Estimates, from a fitted model

Columns: ML-estimated ΔH_f [eV/atom]; ML-estimated bulk modulus [GPa]; ML-estimated atomic volume [Å³]; ML-estimated Youngs modulus [GPa]; ML-estimated Debye temperature [K]
TeS₂ | 0.00 16.3 26.2 30.1 177
Si₃P₄O₁₆ | -2.71 75 11.31 152 705
Ti₀.₉Nb₀.₁ | -0.02 105 17.58 99 315
Ni₃Bi₁₄ | 0.00 42.0 27.8 36.6 117
Rb₂Mo₃O₁₀ | -2.09 23.6 17.31 30.3 224
TbSeBr | -2.14 27.6 30.4 40.4 176
Br3CdK | -1.48 20.2 30.3 24.4 155
SeSn₂ | -0.29 38.6 27.3 45.5 189
orthorhombic EuIr (Pnma, no. 62) | -0.49 83 22.5 87 167
K₄SnSe₄ | -1.20 16.6 34.0 18.8 161
Rb2CeAgCl6 | -2.16 24.2 31.3 24.6 171
YBr₅O₁₄ | -0.43 26.9 15.61 37.9 254
Ba2Cd4Bi3Sb7 | -0.38 43.6 30.7 49.4 167
Ca₆SmTa₆CoO₂₄ | -3.23 146 12.57 174 452
LiMn₄Al₉ | -0.22 99 14.57 160 529
Li2As2PNO6 | -1.82 38.8 12.90 59 372
HfN₂ | -1.31 314 9.93 453 560
Ba₅ZrF₁₄ | -4.18 56 16.90 67 295
Yb₁₄Ge₁₉ | -0.72 71 21.6 93 242
BrO2.92F0.08 | 0.00 17.4 15.63 28.5 225
cubic Rb₂ZrBr₆ (Fm-3m, no. 225) | -1.91 13.1 34.0 18.2 136
Zn₀.₉₉Cr₀.₀₁O | -1.82 142 12.03 117 424
BeHg4Se5 | -0.34 57 25.5 48.3 168
NaH₂ | -0.20 16.8 11.94 31.7 474
Ti3N4 | -1.55 252 9.56 372 768
PF3 | -2.43 5.1 17.53 9.2 160
hexagonal K₇O (P-6m2, no. 187) | -0.43 5.3 57.8 4.30 116
AsRh₃O₆ | -1.08 202 10.79 188 436